Surrogate-model predictions

ML-estimated r2SCAN gives the +2 state of Pd interstitial in zinc-blende BAs a migration enthalpy of 1.56 eV. ML-r2SCAN gives Ni migration by the vacancy mechanism in TiN (Fm-3m) (rock-salt, on N's site, paired with a vacancy of N) a migration barrier of 3.51 eV. ML-r2SCAN gives interstitial Pd diffusion in SnO (P4/nmm) (tetragonal, charge +1) an activation energy for migration of 0.54 eV. ML-r2SCAN predicts that vacancy-assisted P on O sites (with V_O) [+1] in Al2O3 (C2/m) (θ-phase) has a migration barrier of 2.75 eV. ML-estimated HSE06 gives phosphorus migration by the vacancy mechanism in Y2O3 (Ia-3) (bixbyite, on O's site, paired with a vacancy of O, charge -1) a kinetic barrier to long-range diffusion of 2.67 eV. ML-estimated r2SCAN gives the +3 state of I_i in YF3 (orthorhombic) a migration barrier of 1.67 eV. estimated r2SCAN gives Se(O) diffusing via V(O), q = +2 in bixbyite Sc2O3 an energy barrier for diffusion (excluding formation) of 2.17 eV. ML-estimated r2SCAN gives Sn migration by the interstitial mechanism in Si2N2O (Cmc21) (orthorhombic, charge +2) a kinetic barrier to long-range diffusion of 0.96 eV. ML-HSE06 predicts that Pd(i) in charge state +1 in SiGe, ordered as zinc blende (the real alloy is random) has a rate-limiting migration barrier of 0.35 eV. surrogate HSE06 gives diffusion of interstitial vanadium in rutile SnO2 (q=+2) a migration barrier of 1.01 eV. ML-predicted r2SCAN gives Te in interstitial configuration [0] in InP (F-43m) (zinc-blende) an activation energy for migration of 0.88 eV. estimated HSE06 gives substitutional Ge on the Cd sublattice diffusing with a Cd vacancy in charge state 0 in CdTe (zinc-blende) a migration energy of 1.88 eV. estimated r2SCAN gives interstitial Co in the +3 charge state in GeO2 (rutile) a rate-limiting migration barrier of 2.33 eV. ML-r2SCAN gives interstitial Ti atoms carrying total charge 0 in MgO (Fm-3m) (rock-salt) a hopping barrier for long-range diffusion of 0.62 eV. surrogate r2SCAN gives the +2 state of Fe_i in TiO2 (anatase) a diffusion barrier of 0.82 eV. ML-estimated r2SCAN gives interstitially diffusing La in charge state +3 in zinc-blende GaSb a diffusion barrier of 1.49 eV. estimated HSE06 gives nitrogen hopping via vacancies in GaP (F-43m) (zinc-blende, on P's site, paired with a vacancy of P, charge +1) a hopping barrier for long-range diffusion of 2.76 eV. ML-HSE06 predicts that Mn_i [+1] in LaAlO3 (rhombohedral) has a migration barrier of 1.44 eV. estimated r2SCAN predicts that Sn_Si + V_Si complex in CoSi2 (Fm-3m) (fluorite-type) has a hopping barrier for long-range diffusion of 2.08 eV. ML-predicted HSE06 predicts that the Pt interstitial carrying total charge 0 in ZrO2 (tetragonal) has a migration barrier of 1.51 eV. ML-estimated r2SCAN predicts that vacancy-mediated Br_O (V_O partner) with charge +1 in LiTaO3 (R3c) (rhombohedral) has an activation energy for migration of 3.47 eV. estimated r2SCAN gives interstitially diffusing Pt [0] in ZnTe (F-43m) (zinc-blende) a migration barrier of 0.58 eV. estimated r2SCAN gives interstitially diffusing Ru, q = +2 in InGaAs2 (ordered zinc-blende) a migration energy of 0.78 eV. estimated r2SCAN predicts that the Re_Ge–V_Ge complex, q = 0 in germanium has a hopping barrier for long-range diffusion of 1.55 eV. ML-estimated r2SCAN gives Sn atom at an interstitial site in charge state +4 in garnet Y3Al5O12 a long-range migration barrier of 1.68 eV. ML-estimated HSE06 gives interstitial Li atoms carrying total charge +1 in zinc-blende ZnS a migration energy of 0.62 eV. ML-predicted r2SCAN predicts that K_Nb bound to a nearest-neighbour Nb vacancy in Nb (bcc) has a migration barrier of 1.45 eV. ML-estimated r2SCAN predicts that Sb_Ta bound to a nearest-neighbour Ta vacancy in rock-salt TaC has a migration barrier of 4.68 eV. surrogate r2SCAN predicts that Te(Ni) diffusing via V(Ni) in orthorhombic NiSi has an activation energy for migration of 2.47 eV. surrogate r2SCAN gives N-site As with an adjacent N vacancy in ZrN (rock-salt) an energy barrier for diffusion (excluding formation) of 3.67 eV. ML-r2SCAN predicts that Fe on the C site paired with a C vacancy carrying total charge -1 in 4H-SiC has a diffusion barrier of 3.92 eV.